ML estimates for real and hypothetical materials (not calculations):

LiTiO2 (P-4m2) | ML-r²SCAN | intraband plasma frequency: 2.76 eV
CsBr (Pm-3m), at 300 K | ML-r2SCAN+rVV10 | isotope-pure lattice thermal conductivity (LTC): 1.16 W/(m K)
junction between BaZrO3 and Sr0.5Pb0.5HfO3, pseudomorphic on Y0.5Bi0.5Sc0.75Lu0.25O3(001) | an ML model of a dielectric-dependent hybrid + spin-orbit coupling (remark: this method failed a lab check) | band offset VBM(BaZrO3) − VBM(Sr0.5Pb0.5HfO3): -1.22 eV
gold phosphide Au3P11 (Cm) | ML-r²SCAN | average lattice thermal conductivity κ_L at 300 K without isotope scattering (Boltzmann transport equation, r2SCAN): 0.86 W/(m K)
Zr-Co-Pd-Sn compound ZrCoPdSn (F-43m) | ML-r²SCAN | intraband plasma frequency: 2.65 eV
Lu2O3 on top of Ge | ML-r2SCAN with hybrid band edges (remark: a learned potential made the glass; this method failed a lab check) | electron injection barrier: 2.60 eV
MgSe/In0.125Al0.875As on Zn0.8125Mg0.1875Se(110) | ML-HSE06 + spin-orbit coupling (remark: this method failed a lab check) | band offset CBM(In0.125Al0.875As) − CBM(MgSe): -0.08 eV
magnesium cadmium telluride MgCdTe2 (Amm2), temp. 300 K | ML-r²SCAN | isotope-pure lattice thermal conductivity (LTC): 3.22 W/(m K)
rubidium manganese vanadium oxide Rb2MnV2O7 (P42/mnm) | ML-r2SCAN+U | hole effective mass m_h*: 19.5 m0
KGd3O4Br2 (P4/mmm) | ML-r²SCAN | rigidity modulus: 24.0 GPa
TiN(001) on La-ended La2SiO5(010) (X1 oxyorthosilicate structure) | ML-r2SCAN+rVV10 with HSE06 band edges | electron Schottky barrier: 1.43 eV
junction between InAlP (In content 37.5%) and AlAsSb (Sb content 43.75%), pseudomorphic on GaAs(001) | ML-HSE06 + spin-orbit coupling (remark: this method failed a lab check) | band offset VBM(In0.375Al0.625P) − VBM(AlAs0.5625Sb0.4375): -1.01 eV
SrWO4 (I41/a), Sr migration by the interstitial mechanism, charge: 2, path: the easiest | ML-r2SCAN on a learned potential's paths | E_m: 0.39 eV
FeAlCO (P63mc) | ML-DD-RSH-CAM | predicted VBM–CBM gap: 1.74 eV
amorphous SiO2/HfO2 stack with an oxide layer whose cations are 75% terbium and 25% neodymium | ML-r²SCAN (remark: a learned potential made the glass; this method failed a lab check; the HfO2 is largely crystalline) | V_th shift: -0.461 V
Ta-Pt-Ga compound TaPtGa (Pnma), (110)-oriented surface | ML-r²SCAN | vacuum work function: 4.60 eV
lanthanum calcium hafnium boride LaCaHfB6 (Pbam) | ML-r²SCAN | rigidity modulus: 133 GPa
Ba2TeSe (F-43m) | ML-G0W0 with spin-orbit coupling | predicted VBM–CBM gap: 3.31 eV
Ca2Al5Sn4Bi3S18 (C2/m) | ML-r²SCAN | predicted VBM–CBM gap: 1.50 eV
tantalum cobalt carbide Ta4CoC2 (Cmcm), (012)-oriented surface | ML-r²SCAN | surface energy γ: 2.81 J m-2
zirconium titanium selenide Zr2TiSe2 (I4/mmm) | ML-HSE | predicted VBM–CBM gap: 0.00 eV
La-Mg-Mo-Ru compound La6Mg5Mo3Ru6 (P2/c), (010)-oriented surface | ML-r²SCAN | vacuum work function: 2.98 eV
tetragonal Cu2ZnGeS4(001)/hexagonal WSe2(0001) interface | ML-r2SCAN+rVV10 with HSE06 band edges | band offset VBM(Cu2ZnGeS4) − VBM(WSe2): 0.22 eV
indium tin oxide In2SnO5 (P21/m), (001)-oriented surface, from the bulk band edges | ML-HSE | ionization potential (IP): 8.49 eV